Properties predicted by machine learning (not first-principles results)

ML-r²SCAN+rVV10 with HSE06 band edges run on Ti-terminated CaTiO₃(010)/CuAu(101) interface finished: electron injection barrier = 0.59 eV
ML-r²SCAN+rVV10 with HSE06 band edges run on Os(0001) on SiO2(0001) (quartz structure) finished: electron injection barrier = 3.21 eV
ML-r²SCAN+rVV10 with HSE06 band edges run on CaO(001)/Pt(111) interface finished: electron injection barrier = 3.37 eV
ML-r²SCAN+rVV10 with HSE06 band edges run on polar orthorhombic hafnia-structured HfO₂(100)/Cd(0001) interface finished: electron injection barrier = 1.40 eV
ML-r²SCAN+rVV10 with HSE06 band edges run on layered boron nitride-structured BN(0001)/Ga(010) interface finished: electron injection barrier = 3.46 eV
ML-r²SCAN+rVV10 with HSE06 band edges run on Si-terminated La₂SiO₅(010)/Cu₃Au(111) interface finished: electron injection barrier = 2.47 eV
ML-r²SCAN+rVV10 with HSE06 band edges run on CuZn(110) on La2SiO5(−101) (X1 oxyorthosilicate structure) finished: electron injection barrier = 2.81 eV
ML-r²SCAN+rVV10 with HSE06 band edges run on diamond-structured C(111)/Ni(001) interface finished: electron injection barrier = 3.98 eV
ML-r²SCAN+rVV10 with HSE06 band edges run on Ag(001) on MoO3(100) (molybdite structure) finished: electron injection barrier = 0.41 eV
ML-r²SCAN+rVV10 with HSE06 band edges run on TiAl(101) on MgTiO3(10−14) (ilmenite structure) finished: electron injection barrier = 0.79 eV
ML-r²SCAN+rVV10 with HSE06 band edges run on MgGa₂O₄(001)/Sb(0001) interface finished: electron injection barrier = 1.91 eV
ML-r²SCAN+rVV10 with HSE06 band edges run on AlF₃(101̄0)/Cu₃Au(111) interface finished: electron injection barrier = 2.61 eV
ML-r²SCAN+rVV10 with HSE06 band edges run on rutile-structured TiO₂(101)/Sb(0001) interface finished: electron injection barrier = 0.53 eV
ML-r²SCAN+rVV10 with HSE06 band edges run on ZnF₂(110)/Au(001) interface finished: electron injection barrier = 1.44 eV
ML-r²SCAN+rVV10 with HSE06 band edges run on ZrSiO₄(100)/Bi(0001) interface finished: electron injection barrier = 1.91 eV
ML-r²SCAN+rVV10 with HSE06 band edges run on MgAl₂O₄(001)/CoAl(110) interface finished: electron injection barrier = 3.35 eV